Surrogate-model predictions for materials that may not exist:

ML-r²SCAN with HSE06 band edges predicts that a S interstitial in Sn2Ge2SeS3 (Pm) (in the growth that favours it most) (remark: further charges may be stable) has a defect formation enthalpy with the Fermi energy at midgap of 1.65 eV. ML-r²SCAN+rVV10 predicts that the Mg2AsBr (101) surface (I-42d) has a surface energy σ of 0.53 J m⁻².